{"compound": "Cu3NiZn4", "space_group": "Pmm2", "method": "ML-DFT (r2SCAN)", "formation energy [eV per atom]": -0.09}